CoFe2Ta2 [I4/mmm, no. 139] / ML-DFT (r2SCAN) / rms Fermi velocity 4.09 ×10⁵ m/s
TiTa2Ge2 [P4/mbm] / ML-DFT (r2SCAN) / rms Fermi velocity 3.88 ×10⁵ m/s
Pd3Re [P4/mmm, no. 123] / ML-DFT (r2SCAN) / rms Fermi velocity 5.10 ×10⁵ m/s
Pt3Rh3Zr2 [Pm, no. 6] / ML-DFT (r2SCAN) / rms Fermi velocity 3.90 ×10⁵ m/s
KNi5S8 [F-43m, no. 216] / ML-DFT (r2SCAN) / rms Fermi velocity 2.34 ×10⁵ m/s
Ca2Cu3MgZn4 [P-4m2, no. 115] / ML-DFT (r2SCAN) / rms Fermi velocity 7.46 ×10⁵ m/s
La3Au2Al2Si4 [Immm] / ML-DFT (r2SCAN) / rms Fermi velocity 4.14 ×10⁵ m/s
Gd2Pt9Zn [P4/mmm, no. 123] / ML-DFT (r2SCAN) / rms Fermi velocity 3.59 ×10⁵ m/s